{"formula": "MgO", "sg": "Fm-3m", "case": "Al on Mg's site", "xc": "ML-r2SCAN with HSE06 band edges", "remark": "further charges may be stable", "charge-state transition level (1+/0) referenced to the VBM [eV]": 6.5}
{"formula": "Ba2RhTaO6", "sg": "I4/m, #87", "case": "substitutional vanadium on the Rh site", "xc": "ML-HSE06", "remark": "further charges may be stable", "charge-state transition level (1+/0) referenced to the VBM [eV]": 1.3}